# Surrogate-model predictions (not first-principles results)

At the ML-r2SCAN+rVV10 level, the (011) surface of Y3Dy2Sn4 (P21/c) shows a WF of 3.66 eV.
According to an ML model of a dielectric-dependent hybrid+SOC, KTa0.5Sb0.5O3/Ba0.5Sr0.5GeO3 on SrTiO3(001) (remark: this method failed a lab check) has a valence band discontinuity ΔE$_v$ (positive if higher in the first layer) of -0.90 eV.
At the ML-r2SCANh level, Pt$_2$Hf$_3$Cs$_2$O$_{12}$ (No. 2) (remark: without LO-TO splitting) shows a top zone-centre optical mode of 819 cm-1.
According to ML-r²SCAN, Sc4Rh3Ag (P4/mmm) has an enthalpy of formation of -0.86 eV atom⁻¹.